Machine-learning estimates, not calculations

β′-TaRu(101)/hcp Er(10-10) interface; ML-predicted r2SCAN+rVV10; ideal work of separation: 3.41 J/m^2
Fm-3m CoSi2(110) on I4/mcm Ir3Si(001); ML-predicted r2SCAN+rVV10; ideal work of separation: 4.99 J/m^2
Im-3m Ta(110) on R-3m GeSb2Te4(0001); ML-predicted r2SCAN+rVV10 (remark: this method failed a lab check: work of separation); ideal work of separation: 2.42 J/m^2
bcc Na(100)/tetragonal InBi(001) interface; ML-predicted r2SCAN+rVV10; ideal work of separation: 0.89 J/m^2